{"compound": "fcc Hf", "system": "dilute As solute", "method": "ML-DFT-r2SCAN", "solution energy referenced to the solute's elemental chemical potential [eV]": -0.72}
{"compound": "Ag2InAlTe2Se2", "space_group": "C2, No. 5", "method": "ML-r2SCAN+rVV10", "hole effective mass [m0]": 0.69}
{"compound": "CuCd2BS4", "space_group": "I-4", "method": "ML-DFT-r2SCAN", "ion-clamped dielectric constant": 6.76}
{"compound": "Zn4SeS3", "space_group": "P-43m, No. 215", "system": "migration of the Zn vacancy, ion charge: 2, path: the easiest", "method": "ML-r2SCAN on a learned potential's paths", "barrier height for migration [eV]": 1.12}